ML-r2SCAN+rVV10 gives amorphous Si28.6Ca13.5O32.4N25.5 (remark: a learned potential made the glass) a formation energy of -2.27 eV/atom.
ML-r²SCAN gives Mn2Zn2In [Cmmm, orthorhombic] a plasma frequency of 3.93 eV.
ML-r²SCAN gives C18H20Li2O12 [P-1, triclinic] an electronic permittivity by r2SCAN of 2.80.
ML-HSE predicts that LiInCr4O8 [F-43m, cubic] has a predicted band gap of 4.02 eV.
ML-r²SCAN gives the amorphous ZrO2/CuSc interface (remark: a learned potential made the glass) a unrelaxed work of separation of 4.21 J/m².
ML-r²SCAN gives Y3Al on amorphous ZrO2 (remark: a learned potential made the glass) a unrelaxed work of separation of 4.41 J/m².
ML-HSE gives Zn3Sn3Bi10I2O23 [P1, triclinic] an electronic permittivity of 5.12.
ML-r²SCAN gives ZrCa2SnN2 [P63/mmc] a bulk modulus of 95 GPa.
ML-r2SCAN+rVV10 predicts that amorphous Sn27Se73 (remark: a learned potential made the glass) has a formation energy of -0.21 eV/atom.
ML-r²SCAN predicts that Au on AlP(001) has an interface energy of 0.52 J/m².
ML-HSE06 + spin-orbit coupling predicts that InAs0.5625P0.4375/AlAs0.5625Sb0.4375 on In0.75Al0.25As(001) (remark: this method failed a lab check) has a hole barrier from the first layer into the second of -0.11 eV.
ML-r²SCAN predicts that the amorphous HfO2/crystalline NbTiN2 interface, interfacial oxygen 2 nm⁻² (remark: a learned potential made the glass; this method failed a lab check) has an effective work function of 4.41 eV.
ML-r2SCAN+rVV10 with HSE06 band edges predicts that Tl(0001) on Ta2O5(110) (B-type pentoxide structure) has an electron barrier of 1.62 eV.
ML-r2SCAN+rVV10 gives Be4P2S [I-4m2, tetragonal] a bulk modulus of 98 GPa.
ML-r²SCAN predicts that the AlAs(001)/CuZn interface has an interface energy of 1.08 J/m².
ML-DD-r2SCANH with spin-orbit coupling predicts that Al9In6Cu15GeO32 [Cm, monoclinic] has a predicted band gap of 2.89 eV.